Compound  Space group  System  Method  Remark  Result
W2SiO6  Fddd  -  ML-r2SCAN  -  elastic shear modulus 113 GPa
ordered Mg0.5Cd0.5S  R3m  sulfur vacancy defect  ML-DD-RSH-CAM  further charges may be stable  (0/−) level relative to the valence band maximum 3.84 eV
Sr2Bi2O7  Imma  neutral O vacancy, O-rich  ML-r2SCAN  -  ΔEf 1.29 eV
Ba8Mg7BeMo8O40  P-1  -  ML-r2SCAN  without LO-TO splitting  highest optical phonon frequency at Γ 926 1/cm
Hf4MgN2  P63/mmc  -  ML-r2SCAN  -  elastic shear modulus 82 GPa
dilithium sulfide  R3m  -  ML-vdW-DF-cx  -  estimated E_gap 3.36 eV
Sr2MnGaSe5  P1  -  ML-HSE06 with spin-orbit coupling where it matters, averaged at 300 K, over all directions  -  ⟨mh*⟩ (HSE06) 1.74 m0
hexagonal CrSb(10-10)/orthorhombic BaZnOS(010) contact  -  -  ML-r²SCAN+rVV10 with HSE06 band edges  this method failed a lab check  n-type barrier height 1.04 eV
YNbSe  I4mm  -  ML-r2SCAN  -  elastic shear modulus 52 GPa
zircon-type ZrSiO4(110) with a hcp Lu(10-11) overlayer, coincidence cell 2  -  -  ML-r²SCAN+rVV10  this method failed a lab check  work per unit area to separate the interface into two free surfaces 2.20 J m-2
Li2CuTiO4  C2/m  -  ML-HSE06  -  electronic dielectric constant 4.43
(10-10) InGaO3 surface  P63/mmc  -  ML-r2SCAN  -  ionization energy 6.11 eV